Estimates, from a fitted model

# ML-estimated Debye characteristic temperature [K]; ML-estimated melting point [kelvin]; ML-estimated enthalpy of formation from the elements [eV atom⁻¹]; ML-estimated mean atomic volume [Å³]
AgEuGe, 220 1300 -0.58 22.7
Si2CLa4, 240 1500 -0.63 27.0
NFe2As2, 440 1200 -0.17 12.68
Fe0.8Cu0.2, 380 1400 0.08 12.17
Co2BaSb2, 250 1400 -0.47 22.9
Ga2LuTiO6, 480 1900 -2.90 11.35
SrLa2P8Zn6Ni2, 340 1500 -0.81 18.51
Pt2SiSn, 260 1400 -0.59 17.02
MnLa6Sb15, 210 1400 -0.83 28.6
Nb0.09Ta0.91, 250 3100 -0.03 18.00
K0.1Na0.9NbO3, 500 1500 -2.71 12.28
Lu2Si3, 380 1800 -0.68 18.26
Pd3Fe4Ce3, 200 1200 -0.39 18.11
BaZnAsH, 290 1100 -0.76 21.3
CuPdSn, 270 1100 -0.37 15.98
CdKP, 260 1100 -0.48 26.1